Within ML-r²SCAN+rVV10, a-Ga13Ge45Se42 (remark: a learned potential made the glass) is found to have a Young's modulus of 42.3 GPa.
Within ML-r²SCAN+rVV10, a-Mg0.42Zn0.4B0.18O1.09 (remark: a learned potential made the glass) is found to have a Young's modulus of 97 GPa.
Pb21W14Zr65 metallic glass was studied in ML-r2SCAN meta-GGA (remark: a learned potential made the glass; the modulus is about 15% above a fully relaxed glass's), where its Young's modulus equals 75 GPa.
a-Si0.61Ca0.39OxNy (N/(N+O) = 0.39) was studied in ML-r²SCAN+rVV10 (remark: a learned potential made the glass), where its Young's modulus equals 105 GPa.
Within ML-r²SCAN+rVV10, a-Br13O6Si81 (2.380 g/cc) (remark: a learned potential made the glass) is found to have a Young's modulus of 95 GPa.
Within ML-r²SCAN+rVV10, a-Ga13Ge11Se43Te33 (remark: a learned potential made the glass) is found to have a Young's modulus of 20.7 GPa.
amorphous Ti60Si40 oxide was studied in ML-r²SCAN+rVV10 (remark: a learned potential made the glass), where its Young's modulus equals 82 GPa.
a-Sb42Se19Te39 was studied in ML-r²SCAN+rVV10 (remark: a learned potential made the glass), where its Young's modulus equals 20.5 GPa.
Within ML-r²SCAN+rVV10, amorphous As5Se81Nb14 (remark: a learned potential made the glass) is found to have a Young's modulus of 16.7 GPa.
Within ML-r²SCAN+rVV10, a-Zn0.63Ge0.33In0.04O1.35 (remark: a learned potential made the glass) is found to have a Young's modulus of 83 GPa.
a-Hf0.51Zr0.31Si0.18O2 was studied in ML-r²SCAN+rVV10 (remark: a learned potential made the glass), where its Young's modulus equals 128 GPa.
a-Zn0.65Al0.2Ga0.15O1.175 was studied in ML-r²SCAN+rVV10 (remark: a learned potential made the glass), where its Young's modulus equals 97 GPa.
amorphous C91B6N3 at 3.338 g/cm³ was studied in ML-r²SCAN+rVV10 (remark: a learned potential made the glass), where its Young's modulus equals 723 GPa.
Within ML-r²SCAN+rVV10, a-Hf0.64Y0.33Si0.03O1.835 (remark: a learned potential made the glass) is found to have a Young's modulus of 135 GPa.
amorphous Zn48Te41Ag11 oxide was studied in ML-r²SCAN+rVV10 (remark: a learned potential made the glass), where its Young's modulus equals 54 GPa.
amorphous C41Si32N27 at 2.801 g/cm³ was studied in ML-r²SCAN+rVV10 (remark: a learned potential made the glass), where its Young's modulus equals 257 GPa.
a-Zr0.59Ge0.24In0.17O1.915 was studied in ML-r²SCAN+rVV10 (remark: a learned potential made the glass), where its Young's modulus equals 117 GPa.
a-Bi50Ge14Se36 was studied in ML-r²SCAN+rVV10 (remark: a learned potential made the glass), where its Young's modulus equals 26.8 GPa.
a-Ge0.53Sn0.33Ga0.14O1.93 was studied in ML-r²SCAN+rVV10 (remark: a learned potential made the glass), where its Young's modulus equals 82 GPa.
Within ML-r²SCAN+rVV10, a-La0.43Hf0.32Bi0.25O1.66 (remark: a learned potential made the glass) is found to have a Young's modulus of 79 GPa.
Within ML-r²SCAN+rVV10, a-Al0.52B0.32Zr0.16O1.58 (remark: a learned potential made the glass) is found to have a Young's modulus of 116 GPa.
Within ML-r²SCAN+rVV10, amorphous Zr37Ta31Nb21Ge11 oxide (remark: a learned potential made the glass) is found to have a Young's modulus of 96 GPa.
Within ML-r²SCAN+rVV10, a-B0.65Si0.35OxNy (N/(N+O) = 0.47) (remark: a learned potential made the glass) is found to have a Young's modulus of 88 GPa.
Within ML-r²SCAN+rVV10, a-Si0.4Zr0.37Ta0.23O2.115 (remark: a learned potential made the glass) is found to have a Young's modulus of 84 GPa.
Within ML-r²SCAN+rVV10, a-H39Mg32N29 (2.031 g/cc) (remark: a learned potential made the glass) is found to have a Young's modulus of 89 GPa.
Within ML-r²SCAN+rVV10, a-Hf0.62Mg0.38OxNy (N/(N+O) = 0.16) (remark: a learned potential made the glass) is found to have a Young's modulus of 146 GPa.
Within ML-r²SCAN+rVV10, a-Al0.68Ca0.22Si0.1OxNy (N/(N+O) = 0.48) (remark: a learned potential made the glass) is found to have a Young's modulus of 153 GPa.
amorphous B59La22Si19 oxide was studied in ML-r²SCAN+rVV10 (remark: a learned potential made the glass), where its Young's modulus equals 57 GPa.
Within ML-r²SCAN+rVV10, amorphous Al85Na15 oxide (remark: a learned potential made the glass) is found to have a Young's modulus of 129 GPa.
a-Ta0.56Sn0.26Ga0.14Hf0.04O2.21 was studied in ML-r²SCAN+rVV10 (remark: a learned potential made the glass), where its Young's modulus equals 103 GPa.
Within ML-r²SCAN+rVV10, a-Al0.63Ta0.24Si0.13O1.805 (remark: a learned potential made the glass) is found to have a Young's modulus of 121 GPa.
Within ML-r²SCAN+rVV10, a-Al0.69P0.31OxNy (N/(N+O) = 0.3) (remark: a learned potential made the glass) is found to have a Young's modulus of 154 GPa.